- Na₃Ir₄Ge₄ (Immm, No. 71): ML-r²SCAN energy of formation -0.27 eV/atom
- a-SiO₂–largely disordered ScPt interface: ML-r²SCAN (remark: a learned potential made the glass; this method failed a lab check) effective work function 3.44 eV
- ScPaSe₄ (C2/m, No. 12): ML-r2SCAN+rVV10 mean electron mass 5.5 m_e
- Ca3V2AsF12 (P42/mcm), (111) surface: ML-r2SCAN+U surface energy 0.47 J/m2
- Pd₄S(001) on a NaMgAs(001) substrate: ML-r2SCAN+rVV10 (remark: this method failed a lab check) work of separation 1.63 J/m²
- amorphous SiO₂/HfO₂ with a mixed-oxide dipole layer (50% W, 50% Th): ML-r²SCAN (remark: a learned potential made the glass; this method failed a lab check; the HfO2 is largely crystalline) threshold shift -0.259 V
- TlMg₂In₂Cl₇ (C2/m, No. 12): ML-r2SCAN+U+rVV10 hole mass 1.60 m_e
- amorphous Si₂₀As₅₀Se₃₀ (at.%): an ML model of a learned potential density 3.78 g/cm³